Crystal	Functional	Unrelaxed work of separation [J/m²]
monolayer InSe on TiSe2	ML-r2SCAN+rVV10	0.24
monolayer TiS3 on ZrSiSe	ML-r2SCAN+rVV10	0.31
single-layer BiOBr contacted by Ir (111)	ML-r2SCAN+rVV10	0.44
single-layer MoSi2N4 contacted by Cu (111)	ML-r2SCAN+rVV10	0.44
monolayer MoSe2 on RuO2(110)	ML-r2SCAN+rVV10	0.42
monolayer Bi2Te3 on Sn(101)	ML-r2SCAN+rVV10	0.41
single-layer PdS2 contacted by RhTe2	ML-r2SCAN+rVV10	0.32
single-layer WS2 contacted by Ag (110)	ML-r2SCAN+rVV10	0.70